formula & space group & case & functional & remark & result \\
\hline
orthorhombic Mn$_2$F$_7$ & Cmmm, No. 65 & - & ML-HSE & - & predicted band gap 1.91 eV \\
non-crystalline Al$_{0.54}$Si$_{0.46}$O$_{0.96}$N$_{0.52}$ & - & - & ML-r2SCAN+rVV10 & a learned potential made the glass & Young's modulus 164 GPa \\
KRb3MgCl6 & Cmc21 & - & ML-r2SCAN+rVV10 & - & hole mass 9.4 m_e \\
monoclinic K$_{42}$Ag$_{10}$MnTe$_{27}$ & C2, No. 5 & - & ML-r²SCAN & - & shear modulus 7.8 GPa \\
C2/m SrBi$_2$O$_4$(100)/Fmmm Cs$_2$P$_3$(111) stack & - & - & ML-r2SCAN+rVV10 & this method failed a lab check & work of separation 0.23 J/m² \\
non-crystalline Nb$_2$O$_5$-La$_2$O$_3$-ZrO$_2$ (molar ratio 33.1:28.2:38.7) & - & - & ML-r²SCAN & a learned potential made the glass & static dielectric constant 23.4 \\
orthorhombic Ba$_2$Ge$_2$S$_5$ (010) surface & Pna2$_1$, No. 33 & from the bulk band edges & ML-r2SCAN+rVV10 & - & ionization energy 4.82 eV \\
orthorhombic Sc$_3$Al$_2$GaPo$_9$ & Cmc2$_1$, No. 36 & - & ML-r²SCAN & - & formation energy -0.69 eV per atom \\
monoclinic Sr$_2$MgIrO$_6$ & C2/m, No. 12 & - & ML-r²SCAN & - & formation energy -2.32 eV per atom \\
a-Co$_{80}$Fe$_{20}$ & - & - & ML-r²SCAN & a learned potential made the glass & formation energy 0.07 eV/atom \\
Fm-3m CaO(100) on an I4$_1$/amd CaCrO$_4$(100) substrate & - & - & ML-r2SCAN+rVV10 with HSE06 band edges & - & valence offset (film less substrate) 2.35 eV \\
rhombohedral Y$_6$Zn$_2$InPd$_2$Au & R-3, No. 148 & - & ML-r²SCAN & - & predicted band gap 0.00 eV \\
bilayer HfTe2 & - & - & ML-r2SCAN+rVV10 & this method failed a lab check & work of separation 0.310 J/m² \\
trigonal Y$_2$Sc$_4$Te$_9$ & P-3c1, No. 165 & - & ML-r2SCAN+rVV10 & - & predicted band gap 0.95 eV \\
Zn$_3$W gate on HfO$_2$, with 4.5 O/nm² at the interface & - & - & ML-r²SCAN & a learned potential made the glass; this method failed a lab check & effective work function 4.40 eV \\
CdSe/AlSb on InP(110) & - & - & ML-HSE06+SOC & this method failed a lab check & hole barrier from the first layer into the second -1.33 eV \\
interface between Pb(001) and ZnF$_2$(110) & - & - & ML-r2SCAN+rVV10 with HSE06 band edges & - & electron barrier 0.67 eV \\
orthorhombic ordered Ba$_{0.5}$Ca$_{0.5}$SiP$_2$ & Pnn2, No. 34 & Ba-site Rb & ML-HSE & further charges may be stable & transition level above valence band (0/-1) 0.10 eV \\
Pnma LaYO$_3$(001) on a Pnnm RuSb$_2$(110) substrate & - & - & ML-r2SCAN+rVV10 with HSE06 band edges & - & valence offset (film less substrate) -2.39 eV \\
non-crystalline SiO$_2$-La$_2$O$_3$ (molar ratio 77.3:22.7) & - & - & ML-r²SCAN & a learned potential made the glass & formation energy -3.24 eV/atom \\
orthorhombic La$_3$MnS$_6$ & Cmc2$_1$, No. 36 & - & ML-r²SCAN & - & shear modulus 18.4 GPa \\
orthorhombic Sr$_7$GeN$_6$ & Pbcn, No. 60 & N-site Si & ML-HSE & further charges may be stable & transition level above valence band (+1/0) 1.07 eV \\
tetragonal Y$_2$Ir$_3$PdSi$_4$ & P-4m2, No. 115 & - & ML-r²SCAN & - & formation energy -1.07 eV per atom \\
tetragonal Ga$_4$FeSi$_5$Rh$_7$ & P4/mmm, No. 123 & - & ML-r²SCAN & - & phonon-limited resistivity at 300 K 20.1 μΩ cm \\